Machine-learning estimates, not calculations

compound & space group & case & method & result \\
\hline
α-Al2O3 & R-3c & nearest-neighbour pair of one Cl atom in place of a host O atom and the Co interstitial & ML-predicted HSE06 & binding energy (positive if they attract) (between neutral defects) 2.05 eV \\
wurtzite GaN & P63mc & Mg on the Ga site paired with a Mn interstitial & ML-estimated HSE06 & complex binding energy with E_F at the conduction band's bottom 0.35 eV \\
silicon & - & extra Mn atom between lattice sites as a nearest neighbour of an extra Cl atom between lattice sites & estimated HSE06 & binding energy evaluated at mid-gap 0.6 eV \\
wurtzite AlN & - & I_N-V_Al complex & ML-HSE06 & Fermi-level-dependent binding energy at the valence band's top 2.59 eV \\